Machine-learning estimates for materials that may not exist (not first-principles results):

| crystal | space group | theory | result |
|---|---|---|---|
| ZnAl3SnN5 | I-4 | ML-r2SCAN | high-frequency relative permittivity 5.03 |
| monoclinic B$_2$Se$_3$ | C2/m | ML-r²SCAN and r²SCAN+rVV10 | high-frequency relative permittivity 6.03 |
| rhombohedral Ca$_6$YTl(BO$_3$)$_6$ | R-3 | ML-r2SCAN | high-frequency relative permittivity 3.29 |
| monoclinic Rb$_6$I$_5$Br | C2/m | ML-r2SCAN | r2SCAN high-frequency relative permittivity 2.64 |